{"formula": "Hg0.375Zn0.625S0.625Se0.375/MgS interface (substrate: Zn0.1875Cd0.8125Se(001))", "xc": "ML-HSE06 + spin-orbit coupling", "remark": "this method failed a lab check", "VBO (Hg0.375Zn0.625S0.625Se0.375 relative to MgS) [eV]": 1.4}
{"formula": "ZnHg3Te2Se2", "sg": "Cm", "xc": "ML-HSE06", "predicted band gap [eV]": 0.3}
{"formula": "tetragonal MgAs4", "sg": "P41212, No. 92", "case": "Ge_As", "xc": "ML-HSE06", "remark": "further charges may be stable", "acceptor ionization energy (0/−) [eV]": 0.2}
{"formula": "hexagonal Rb3BO3", "sg": "P63/m, No. 176", "xc": "ML-r2SCAN", "ε_elec from r2SCAN": 2.5}
{"formula": "MgHgTe2", "sg": "Cm", "xc": "ML-r2SCAN and r2SCAN+rVV10", "low-frequency dielectric constant": 13}
{"formula": "NaCl-type RaO", "case": "Ra_i", "xc": "ML-HSE06", "remark": "further charges may be stable", "E(+/0) - E_VBM [eV]": 3.1}
{"formula": "NiAl(110) coating on Li3PO4(010)", "xc": "ML-r2SCAN+rVV10 with HSE06 band edges", "ΦBn [eV]": 4.2}
{"formula": "rhombohedral AlCaSi3N9", "sg": "R3m, No. 160", "case": "Mg_Al", "xc": "ML-DD-RSH-CAM", "remark": "further charges may be stable", "acceptor ionization energy (0/−) [eV]": 1.3}
{"formula": "amorphous SiO2/HfO2 stack with an oxide layer whose cations are 75% europium and 25% rubidium", "xc": "ML-r2SCAN", "remark": "a learned potential made the glass; this method failed a lab check; the HfO2 is largely crystalline", "threshold-voltage change (ΔVTH) [V]": -0.85}
{"formula": "La8AgTe7As2P2", "sg": "Pmm2", "xc": "ML-r2SCAN+rVV10", "plasma energy ħω_p [eV]": 1.9}
{"formula": "Mn8Nb6As6P5S6", "sg": "Pmma", "xc": "ML-r2SCAN+D4", "predicted band gap [eV]": 0.0}
{"formula": "monoclinic TiPbO4", "sg": "C2/c, No. 15", "case": "temperature: 300", "xc": "ML-r2SCAN", "isotropic average of the lattice thermal conductivity tensor at 300 K without isotopic disorder (phonon Boltzmann equation, r2SCAN meta-GGA) [W m⁻¹ K⁻¹]": 4}
{"formula": "monoclinic Hg2MgTe3", "sg": "Cc, No. 9", "case": "Ir_i", "xc": "an ML model of the study of a defect (r2SCAN+rVV10, against HSE06's band edges)", "remark": "further charges may be stable", "ΔEf of the defect at midgap under optimal growth conditions for its formation [eV]": 2.7}
{"formula": "Cs2PuSe3", "sg": "Cmcm", "case": "at 300 K", "xc": "ML-r2SCAN+rVV10", "lattice thermal conductivity without isotope scattering [W m⁻¹ K⁻¹]": 0.7}
{"formula": "MgS0.25Se0.625Te0.125/HgxCd1−xSe (x = 0.0625) interface (substrate: InP(001))", "xc": "ML-HSE06 + spin-orbit coupling", "remark": "this method failed a lab check", "CBO (Hg0.0625Cd0.9375Se relative to MgS0.25Se0.625Te0.125) [eV]": -1.4}
{"formula": "triclinic Si3Sb2N3F13", "sg": "P1, No. 1", "xc": "ML-r2SCAN+rVV10", "effective mass of electrons [m_e]": 1.0}
{"formula": "monoclinic SnHfO3", "sg": "P21/c, No. 14", "case": "(001) facet", "xc": "ML-r2SCAN", "IP [eV]": 5.4}
{"formula": "largely disordered V3Ta on an a-HfSiO4 substrate, with 2 O/nm² at the interface", "xc": "ML-r2SCAN", "remark": "a learned potential made the glass; this method failed a lab check", "effective work function [eV]": 4.1}
{"formula": "glassy AlBON (32.9 at.% Al, 11 at.% B, 36.4 at.% O and 19.6 at.% N)", "xc": "ML-r2SCAN with HSE06's shift", "remark": "a learned potential made the glass; this method failed a lab check", "predicted band gap energy by the Tauc method [eV]": 5.0}
{"formula": "Pm-3m ScPt(110) on C2/m Ga2O3(100)", "xc": "ML-r2SCAN+rVV10", "remark": "this method failed a lab check", "separation work [J/m²]": 1.6}
{"formula": "monoclinic H5C2N6Cl3O", "sg": "P21/c, No. 14", "case": "Mg_N", "xc": "ML-HSE06", "remark": "further charges may be stable", "acceptor ionization energy (0/−) [eV]": 3.0}
{"formula": "monoclinic MoInMgF6", "sg": "C2/m, No. 12", "xc": "ML-r2SCAN+U+rVV10", "effective mass of electrons [m_e]": 1.0}
{"formula": "orthorhombic Be2Zr10MgHf5N12", "sg": "Pmmm, No. 47", "xc": "ML-r2SCAN", "predicted band gap [eV]": 0.0}
{"formula": "tetragonal PtMg6O8", "sg": "P4122, No. 91", "xc": "ML-r2SCAN+U", "E_form [eV per atom]": -2.6}